Estimated by a model fitted to DFT

According to estimated r2SCAN+rVV10, BaSrTi2O6(110) (I4mm) [perovskite (100)] on top of MnTe(10-12) (P6_3/mmc) has an ideal work of separation of 0.9 J/m². According to estimated r2SCAN+rVV10, Cu2GeTe3(101) (Imm2) on top of Nb3Sn(111) (Pm-3n) has an ideal work of separation of 3 J/m². At the estimated r2SCAN+rVV10 level, R-3m CdCl2(0001) on P3121 GaAsO4(0001) shows an ideal work of separation of 0.3 J/m². At the estimated r2SCAN+rVV10 level, DyH2(110) (Fm-3m) on top of Pt2Te3(0001) (R-3m) shows an ideal work of separation of 1.2 J/m². According to estimated r2SCAN+rVV10, PdTe(0001) (P6_3/mmc) on top of ZnAs(001) (Pbca) (remark: this method failed a lab check: work of separation) has an ideal work of separation of 1.4 J/m². At the estimated r2SCAN+rVV10 level, Ti5Si3(10-11) (P6_3/mcm) on top of Pd(110) (Fm-3m) shows an ideal work of separation of 5 J/m². According to estimated r2SCAN+rVV10, Ru2Si(001) (Pnma) on top of V2MoO8(010) (Cmm2) (remark: this method failed a lab check: work of separation) has an ideal work of separation of 2.3 J/m². According to estimated r2SCAN+rVV10, Ta2C(0001) (P-3m1) on top of ZnF2(101) (P4_2/mnm) (remark: this method failed a lab check: work of separation) has an ideal work of separation of 2 J/m². At the estimated r2SCAN+rVV10 level, P6/mmm FeSn(20-21) on P63/mmc Pm(0001) shows an ideal work of separation of 2.5 J/m². At the estimated r2SCAN+rVV10 level, Pd4S(100) (P-42_1c) on top of CaTiO3(010) (Pnma) (remark: this method failed a lab check: work of separation) shows an ideal work of separation of 1.5 J/m². According to estimated r2SCAN+rVV10, Co(0001)/rock salt-type NaCl(110) (remark: this method failed a lab check: a work of adhesion's change between two substrates) has an ideal work of separation of 0.6 J/m². At the estimated r2SCAN+rVV10 level, Fm-3m TbTe(100) on I-42d AgInSe2(110) (remark: this method failed a lab check: work of separation) shows an ideal work of separation of 0.8 J/m². According to estimated r2SCAN+rVV10, FeRh(100) (Pm-3m) on top of MgF2(100) (P4_2/mnm) (remark: this method failed a lab check: work of separation) has an ideal work of separation of 0.8 J/m². According to estimated r2SCAN+rVV10, Ba2NF(10-14) (R-3m) on top of CaGa4O7(110) (C2/c) has an ideal work of separation of 1.6 J/m². According to estimated r2SCAN+rVV10, ZrMo2(100) (Fd-3m) on top of ThN(111) (Fm-3m) has an ideal work of separation of 3.2 J/m². At the estimated r2SCAN+rVV10 level, Cr3C(001) (Pnma) on top of MgGeN2(100) (Pna2_1) (remark: this method failed a lab check: work of separation) shows an ideal work of separation of 3.7 J/m². At the estimated r2SCAN+rVV10 level, Na3As(0001) (P6_3/mmc) on top of GaSe(0001) (P-6m2) shows an ideal work of separation of 0.3 J/m². According to estimated r2SCAN+rVV10, Pd3B(001) (Pnma) on top of K2S(110) (Fm-3m) (remark: this method failed a lab check: work of separation) has an ideal work of separation of 1.2 J/m². At the estimated r2SCAN+rVV10 level, Pm-3m HoRh(111) on I4/mcm Ir3Si(110) shows an ideal work of separation of 4.4 J/m². According to estimated r2SCAN+rVV10, Ce(111)/B-type pentoxide-type Nb2O5(100) (remark: this method failed a lab check: a work of adhesion's change between two substrates) has an ideal work of separation of 2.7 J/m². According to estimated r2SCAN+rVV10, Cmcm ScGe(001) on P-6m2 ZrTe(10-10) has an ideal work of separation of 0.9 J/m². According to estimated r2SCAN+rVV10, BaPd(010) (Cmcm) on top of HfO2(100) (Pca2_1) (remark: this method failed a lab check: work of separation) has an ideal work of separation of 0.8 J/m². At the estimated r2SCAN+rVV10 level, Ce(111)/molybdenum disilicide-type WSi2(001) (remark: this method has passed no lab check, and failed one on pairs that react) shows an ideal work of separation of 3.3 J/m². At the estimated r2SCAN+rVV10 level, Ce(111)/orthorhombic perovskite-type CaTiO3(001) (remark: this method failed a lab check: a work of adhesion's change between two substrates) shows an ideal work of separation of 1.8 J/m².